Learned estimates of DFT results for possibly hypothetical materials.

According to ML-r²SCANh, monoclinic Sr₂Ge₃O₈ [C2] (remark: without LO-TO splitting) has a top zone-centre optical mode of 852 cm-1.
At the ML-HSE06 hybrid DFT level, monoclinic BaNiZrS₃ [P2₁/m] shows a predicted E_gap of 0.23 eV.